In place of calculations or measurements, all entries below give a machine-learned model's estimate of what the named method would yield. Some random noise has been added.

The surrogate HSE result for the association energy (neutral pair from neutral constituents, energy cost of separating the pair) of Bi on O's site next to interstitial Au in rhombohedral LaAlO3 (R-3c) is about 0.68 eV.
The surrogate HSE result for the binding energy (positive if they attract) (between neutral defects) of a defect pair of a substitutional Be impurity and a substitutional Cu impurity in α-Ge is 0.5 eV.
Checked the surrogate r2SCAN+rVV10 work of separation (relaxed, with the impurity staying on whichever surface gives the lower energy) for W(110) in contact with TiC(001) (rock salt type) across an interface containing Cl at 0.67 monolayer coverage (remark: this method has passed no lab check, and failed one on pairs that react) and got about 0.60 J/m^2.
[surrogate r²SCAN] The best-site segregation energy for W at an interstitial site at the Si(100) face beneath a layer of YGa2 (relaxed from COD 1523117) (remark: an idealized interface) is about -2.10 eV.
We report the surrogate r2SCAN+rVV10 film-substrate work of separation (including relaxation, with the impurity remaining on the surface where it is more stable) for W2C(111) (ζ-Fe2N type) covered first with C impurities at 6.1e14 cm⁻² and then with Ag(111) (remark: this method has passed no lab check, and failed one on pairs that react) as about 1.7 J/m^2.
The surrogate r²SCAN value of the work of adhesion (energy per area to part the interface into relaxed surfaces, leaving the impurity where the energy is lower) for the Tl(0001)/TaN-ended Ta2N(11-21) (ε-Fe2N type) interface with 12.7 atoms of H per square nanometre (remark: not checked against measurements) is about 0.4 J/m^2.
The surrogate HSE value of the pair binding energy for neutral pair from neutral constituents (energy released on pairing) for interstitial Ni next to interstitial Zn in 3C-SiC (F-43m) is 1.4 eV.
The surrogate HSE data give the binding energy (positive if they attract) (between neutral defects) for Te on O's site next to interstitial Mo in monoclinic HfO2 (P21/c) as about 0.1 eV.
Modelling a layer of TiN(001) on a substrate of ZrO2(-111) (baddeleyite structure) with 2.3 F atoms per square nanometre sandwiched between them (remark: not checked against measurements) with surrogate r²SCAN, one finds that the relaxed separation work (lower of the values for leaving the impurity on the film or on the substrate) is about 0.9 J/m^2.
We report the surrogate HSE binding energy (positive means attraction) for neutral pair from neutral constituents for a phosphorus–beryllium defect pair (P_{Te}–Be_{Zn}) in zinc telluride (ZnTe) as 0.6 eV.
Using surrogate HSE, we find that the pair binding energy (neutral defects, > 0 is attractive) for Mg on Si's site next to Zn on Si's site in diamond cubic Si (Fd-3m) is 1.66 eV.
The surrogate r²SCAN data give the interfacial segregation energy (energy at the preferred interface site, taking the semiconductor interior as zero) for the a-Al2Hf2O7/Si(100) heterointerface hosting In substituting for Si (remark: an idealized interface; a learned potential made the glass) as 0.25 eV.
This section concerns S substituting for Si sitting between the a-Zn0.7Zr0.3O1.3 film and the Si(100) surface (remark: an idealized interface; a learned potential made the glass), whose best-site segregation energy in surrogate r²SCAN is -1.43 eV.
The predicted segregation energy (negative when the best interface site is more stable than a site inside the semiconductor) for a-SiO1.22N0.52 on Si(100) with one H atom in an interstitial position at the interface (remark: an idealized interface; a learned potential made the glass), using surrogate r²SCAN, is -1.35 eV.
With surrogate r²SCAN, the bulk-to-interface segregation energy for an interface between Rh and Ge(100) containing the Hf interstitial (remark: an idealized interface) is -4.17 eV.
[surrogate HSE] The incremental binding energy (separate cluster and interstitial minus the combined complex, all neutral) for the complex formed when one O atom in an interstitial position joins the vacancy-centred SbV cluster in diamond-cubic Ge (Fd-3m, cubic) is 2.0 eV.
Next is Si-I containing interstitial Au attached to a vacancy decorated with two Sn on adjacent substitutional sites, where surrogate HSE puts the incremental binding energy (separate cluster and interstitial minus the combined complex, all neutral) at 4.58 eV.
